{"compound": "Ti-terminated orthorhombic perovskite-type CaTiO₃ (010)/Os (0001) interface", "method": "ML-r²SCAN+rVV10", "remark": "this method failed a lab check", "work of separation W_sep [J/m²]": 1.81}
{"compound": "rock salt-type KBr (110)/AgMg (110) interface", "method": "ML-r²SCAN+rVV10", "remark": "this method failed a lab check", "work of separation W_sep [J/m²]": 0.36}
{"compound": "Sn(100) on PbO(001) (litharge structure)", "method": "ML-r²SCAN+rVV10", "remark": "this method failed a lab check", "work of separation W_sep [J/m²]": 0.36}
{"compound": "rhombohedral oxyfluoride-type YOF (0001)/Zn (0001) interface", "method": "ML-r²SCAN+rVV10", "remark": "this method failed a lab check", "work of separation W_sep [J/m²]": 0.36}
{"compound": "Pt(001) on Si2N2O(110) (sinoite structure)", "method": "ML-r²SCAN+rVV10", "remark": "this method failed a lab check", "work of separation W_sep [J/m²]": 2.11}
{"compound": "rutile-type SnO₂ (100)/Rh (111) interface", "method": "ML-r²SCAN+rVV10", "remark": "this method failed a lab check", "work of separation W_sep [J/m²]": 1.75}
{"compound": "V-terminated A15-type V₃Si (001)/Sb (0001) interface", "method": "ML-r²SCAN+rVV10", "remark": "this method failed a lab check", "work of separation W_sep [J/m²]": 2.02}
{"compound": "Sn-terminated orthorhombic perovskite-type CaSnO₃ (010)/TiAl (101) interface", "method": "ML-r²SCAN+rVV10", "remark": "this method failed a lab check", "work of separation W_sep [J/m²]": 3.39}
{"compound": "Fe2P-type Pd₂Si (0001)/Mg (0001) interface", "method": "ML-r²SCAN+rVV10", "remark": "this method failed a lab check", "work of separation W_sep [J/m²]": 2.33}
{"compound": "anti-CdI2-type Ta₂C (01−11)/NiAl (110) interface", "method": "ML-r²SCAN+rVV10", "remark": "this method failed a lab check", "work of separation W_sep [J/m²]": 3.32}
{"compound": "B-terminated aluminium diboride-type ZrB₂ (0001)/Ni (001) interface", "method": "ML-r²SCAN+rVV10", "remark": "this method failed a lab check", "work of separation W_sep [J/m²]": 5.64}
{"compound": "rock salt-type LiF (001)/Mo (110) interface", "method": "ML-r²SCAN+rVV10", "remark": "this method failed a lab check", "work of separation W_sep [J/m²]": 0.37}
{"compound": "K(110) on B-ended ReB2(0001) (rhenium diboride structure)", "method": "ML-r²SCAN+rVV10", "remark": "this method failed a lab check", "work of separation W_sep [J/m²]": 1.23}
{"compound": "orthorhombic perovskite-type SrSnO₃ (001)/Ru (0001) interface", "method": "ML-r²SCAN+rVV10", "remark": "this method failed a lab check", "work of separation W_sep [J/m²]": 2.24}
{"compound": "C-terminated tungsten carbide-type WC (0001)/Sr (111) interface", "method": "ML-r²SCAN+rVV10", "remark": "this method failed a lab check", "work of separation W_sep [J/m²]": 3.43}
{"compound": "Au(001) on TiSi(001) (FeB structure)", "method": "ML-r²SCAN+rVV10", "remark": "this method failed a lab check", "work of separation W_sep [J/m²]": 2.81}